Within ML-r²SCAN+rVV10, the LiBr(100)/CuAl(11$\bar{2}$) interface (remark: this method failed a lab check) is found to have an ideal work of separation (W$_{sep}$) of 0.50 J/m2.
the Ag$_{3}$Sn(001)/Na$_{2}$S(111) interface was studied in ML-r²SCAN+rVV10 (remark: this method failed a lab check), where its ideal work of separation (W$_{sep}$) equals 0.49 J/m2.
Within ML-r²SCAN+rVV10, the Mg(0001)/monoclinic BiVO$_{4}$(11$\bar{1}$) interface (remark: this method failed a lab check) is found to have an ideal work of separation (W$_{sep}$) of 1.39 J/m2.
the Pb(100)/hexagonal ZnS(10$\bar{1}$0) [4H polytype] interface was studied in ML-r²SCAN+rVV10 (remark: this method failed a lab check), where its ideal work of separation (W$_{sep}$) equals 0.50 J/m2.
Within ML-r²SCAN+rVV10, the Cu(100)/ZnCN$_{2}$(110) interface (remark: this method failed a lab check) is found to have an ideal work of separation (W$_{sep}$) of 0.90 J/m2.
Within ML-r²SCAN+rVV10, the Nb$_{21}$S$_{8}$(100)/Ru(0001) interface (remark: this method failed a lab check) is found to have an ideal work of separation (W$_{sep}$) of 4.29 J/m2.
I4/mmm Ba2SnO4(001) on Pm-3m RuAl(100), fit 2 was studied in ML-r²SCAN+rVV10 (remark: this method failed a lab check), where its ideal work of separation (W$_{sep}$) equals 1.63 J/m2.
Within ML-r²SCAN+rVV10, R-3 MnTiO3(10-14) on Cmce KO(110), fit 4 (remark: this method failed a lab check) is found to have an ideal work of separation (W$_{sep}$) of 0.95 J/m2.
Within ML-r²SCAN+rVV10, the V$_{2}$GaC(0001)/Ca$_{3}$SnO(110) interface (remark: this method failed a lab check) is found to have an ideal work of separation (W$_{sep}$) of 1.45 J/m2.
P63/mmc Os(0001) on Fm-3m HgPo(100) was studied in ML-r²SCAN+rVV10 (remark: this method failed a lab check), where its ideal work of separation (W$_{sep}$) equals 2.41 J/m2.
the RbLuO$_{2}$(0001)/BiPS$_{4}$(100) (I4$_{1}$/amd) interface was studied in ML-r²SCAN+rVV10 (remark: this method failed a lab check), where its ideal work of separation (W$_{sep}$) equals 0.33 J/m2.
Within ML-r²SCAN+rVV10, the BaF$_{2}$(111)/RbAlF$_{4}$(001) interface (remark: this method failed a lab check) is found to have an ideal work of separation (W$_{sep}$) of 0.18 J/m2.
Within ML-r²SCAN+rVV10, the TiO$_{2}$(100) (P4$_{2}$/mnm)/NaLuS$_{2}$(10$\bar{1}$4) interface (remark: this method failed a lab check) is found to have an ideal work of separation (W$_{sep}$) of 0.64 J/m2.
Within ML-r²SCAN+rVV10, the BaF$_{2}$(110)/Fe(100) interface (remark: this method failed a lab check) is found to have an ideal work of separation (W$_{sep}$) of 0.73 J/m2.
Within ML-r²SCAN+rVV10, the YCu$_{5}$(10$\bar{1}$0)/Ni$_{2}$Si(001) interface (remark: this method failed a lab check) is found to have an ideal work of separation (W$_{sep}$) of 3.54 J/m2.
the TaN(10$\bar{1}$0) (P$\bar{6}$2m)/AuSn$_{4}$(010) interface was studied in ML-r²SCAN+rVV10 (remark: this method failed a lab check), where its ideal work of separation (W$_{sep}$) equals 2.36 J/m2.